Rough figures, taken from calculations and perturbed at random

formula; case; theory; remark; defect-pair binding energy for La_Hf(+1) + Lu_Hf(+1) → La_Hf–Lu_Hf(+2) [eV]
monoclinic HfO2; nearest-neighbour pair of Lu at a site normally held by Hf and substitutional La on the Hf site; approximate HSE06; "the host may rearrange around La_Hf–Lu_Hf(+2); the host may rearrange around La_Hf(+1)"; 1.58